Surrogate-model predictions

Calculations on a single Ba atom replacing Zr and the Sc-on-Zr substitution on neighbouring sites in monoclinic ZrO2 with ML-estimated HSE06 (remark: shallow levels aren't counted) yield a transition level above valence band (0/-1) of 0.91 eV.